Machine-learning estimates, not calculations

{"formula": "Fd-3m YNi2(100) on P63/mmc TiSe(10-10)", "xc": "ML-r2SCAN+rVV10", "ideal work of separation [J m-2]": 2.1}
{"formula": "Nb4N5 (100) (I4/m)/TaNi2 (112) (I4/mmm)", "xc": "ML-r2SCAN+rVV10", "ideal work of separation [J m-2]": 3.5}
{"formula": "Pm-3m K3OI(100) on Fm-3m PbSe(111)", "xc": "ML-r2SCAN+rVV10", "ideal work of separation [J m-2]": 1}
{"formula": "GaN (111)A (F-43m)/Zr2N2S (0001) (P6_3/mmc)", "xc": "ML-r2SCAN+rVV10", "ideal work of separation [J m-2]": 3.1}